Estimates for ideal, clean interfaces

Crystal & Method & Remark & Interfacial work of separation [J/m^2] \\
\hline
Pnma Ru2Si(001) on Pnma LaGaO3(001) & ML-estimated r²SCAN+rVV10 & this method failed a lab check: work of separation & 2.2 \\
P63/mmc Ta4AlC3(0001) on F-43m InSb(111)A & ML-estimated r²SCAN+rVV10 & this method failed a lab check: work of separation & 2.76 \\
Bi$_2$S$_3$(100) (Pnma) covered by PtSn(10$\bar{1}$0) (P6$_3$/mmc) & ML-estimated r²SCAN+rVV10 & this method failed a lab check: work of separation & 0.65 \\
BP(110) (F$\bar{4}$3m) covered by TmOI(001) (P4/nmm) & ML-estimated r²SCAN+rVV10 & - & 0.2 \\